formula & space group & system & method & remark & transition level ε(+1/0) measured from the VBM [eV] \\
\hline
magnesium mercury tin phosphide (MgHgSn2P4) & No. 82 & S incorporated on the P sublattice & ML-r2SCAN with HSE06 band edges & further charges may be stable & 1.30 \\
Al8As7P & No. 216 & P self-interstitial & ML-HSE06 & further charges may be stable & 0.85 \\
BaLaAsO & No. 26 & As on the La site & ML-HSE06 & further charges may be stable & 0.44 \\
TmBiTe3 & P21/m & O on Bi's site & ML-r2SCAN+rVV10 with HSE06 band edges & further charges may be stable; 4f levels left out & 0.22 \\
Ba6SeS5 & No. 12 & Br incorporated on the S sublattice & ML-r2SCAN+rVV10 with HSE06 band edges & further charges may be stable & 3.00 \\
titanium tin oxide (TiSn2O4) & No. 135 & Nb incorporated on the Ti sublattice & ML-DD-RSH-CAM & further charges may be stable & 1.42 \\
copper cadmium germanium sulfide & No. 31 & Cr incorporated on the Cu sublattice & ML-HSE06 & further charges may be stable & 0.91 \\
La2N3H3 & No. 12 & H self-interstitial & ML-r2SCAN with HSE06 band edges & further charges may be stable & 2.43 \\
gallia & No. 12 & H interstitial & ML-HSE06 & further charges may be stable & 4.21 \\
Sr7Hf(BO3)6 & No. 148 & Nb incorporated on the Hf sublattice & ML-r2SCAN with HSE06 band edges & further charges may be stable & 3.26 \\
Mg2SnSiAs4 & I-4 & Fe on Si's site & ML-r2SCAN+rVV10 with HSE06 band edges & further charges may be stable & 0.23 \\
strontium fluoride chloride & No. 129 & O incorporated on the F sublattice & ML-HSE06 & further charges may be stable & 1.81 \\
lanthanum cobaltate & No. 62 & Al incorporated on the La sublattice & ML-r2SCAN with HSE06 band edges & further charges may be stable & 0.68 \\
wurtzite-stannite Ag2ZnSiS4 & - & Si self-interstitial & ML-HSE06 & further charges may be stable & 1.30 \\
Bi4(P2Se6)3 & No. 2 & As incorporated on the Se sublattice & ML-HSE06 & further charges may be stable & 0.64 \\
iron scandium aluminum oxide (Fe2ScAlO4) & No. 164 & Mg incorporated on the Fe sublattice & ML-r2SCAN with HSE06 band edges & further charges may be stable & 1.78 \\